Machine-learning estimates, not calculations

{"formula": "tetragonal PbTiO3(100) on top of CuBr(110)", "xc": "ML-predicted r²SCAN+rVV10", "ideal work of separation (W_sep) [J m⁻²]": 0.41}
{"formula": "R-3m RbSmO2(10-14) on R3m MoS2(0001)", "xc": "ML-predicted r²SCAN+rVV10", "ideal work of separation (W_sep) [J m⁻²]": 0.58}
{"formula": "Ti4O5(101) on top of TaS3(10-1)", "xc": "ML-predicted r²SCAN+rVV10", "ideal work of separation (W_sep) [J m⁻²]": 2.88}
{"formula": "SnO2(101) on top of monoclinic BiVO4(110)", "xc": "ML-predicted r²SCAN+rVV10", "ideal work of separation (W_sep) [J m⁻²]": 1.16}
{"formula": "Ca2Si(001) on top of MgWO4(110)", "xc": "ML-predicted r²SCAN+rVV10", "ideal work of separation (W_sep) [J m⁻²]": 1.55}
{"formula": "SrIn2O4(001) on top of MgTe2(100)", "xc": "ML-predicted r²SCAN+rVV10", "ideal work of separation (W_sep) [J m⁻²]": 0.96}
{"formula": "PdTe(0001) on top of Ta(110)", "xc": "ML-predicted r²SCAN+rVV10", "ideal work of separation (W_sep) [J m⁻²]": 3.61}
{"formula": "P6/mmm SrPd5(11-21) on Pbcn Mo2C(010)", "xc": "ML-predicted r²SCAN+rVV10", "ideal work of separation (W_sep) [J m⁻²]": 3.72}
{"formula": "V(110) on top of Cu(110)", "xc": "ML-predicted r²SCAN+rVV10", "ideal work of separation (W_sep) [J m⁻²]": 4.09}
{"formula": "Cmce Ga(001) on P-31c Ti3O(0001)", "xc": "ML-predicted r²SCAN+rVV10", "ideal work of separation (W_sep) [J m⁻²]": 3.43}
{"formula": "CuAl2(211) on top of Th3P4(110)", "xc": "ML-predicted r²SCAN+rVV10", "remark": "this method failed a lab check: work of separation", "ideal work of separation (W_sep) [J m⁻²]": 1.89}
{"formula": "Pnma ZrGe(001) on Fm-3m Rb2PtCl6(111)", "xc": "ML-predicted r²SCAN+rVV10", "remark": "this method failed a lab check: work of separation", "ideal work of separation (W_sep) [J m⁻²]": 0.92}
{"formula": "Fe3Al2Si4(010) on top of AgScO2(0001)", "xc": "ML-predicted r²SCAN+rVV10", "remark": "this method failed a lab check: work of separation", "ideal work of separation (W_sep) [J m⁻²]": 2.76}
{"formula": "Cr3C2(101) on top of Na(100)", "xc": "ML-predicted r²SCAN+rVV10", "ideal work of separation (W_sep) [J m⁻²]": 1.22}
{"formula": "Cu(001) on a TiAl-terminated Ti3AlN(111) (antiperovskite type) substrate", "xc": "ML-predicted r²SCAN+rVV10", "remark": "this method has passed no lab check, and failed one on pairs that react", "separation work [J m⁻²]": 3.95}
{"formula": "Nb5B6(010) on top of TaAs2(20-1)", "xc": "ML-predicted r²SCAN+rVV10", "ideal work of separation (W_sep) [J m⁻²]": 3.68}